Estimated by a model fitted to DFT

{"formula": "4H-SiC", "case": "complex of substitutional Ga on the Si sublattice and In replacing a Si atom", "xc": "surrogate HSE06", "binding energy for all-neutral constituents [eV]": 0.27}
{"formula": "bulk 2H-WS2", "case": "extra, interstitial F atom beside As replacing a S atom", "xc": "estimated HSE06", "binding energy with the Fermi level at mid-gap [eV]": -0.43}
{"formula": "monoclinic ZrO2", "case": "Zr atom at an interstitial site beside a H atom at an interstitial site", "xc": "ML-estimated HSE06", "binding energy (positive if they attract) (H_i(+1) + Zr_i(+4) → H_i–Zr_i(+5)) [eV]": -0.39}
{"formula": "theta-Al2O3", "case": "first-neighbour pair formed by the V_O defect and Ge on the Al sublattice", "xc": "ML-predicted HSE06", "complex binding energy with E_F at the conduction band's bottom [eV]": 1.57}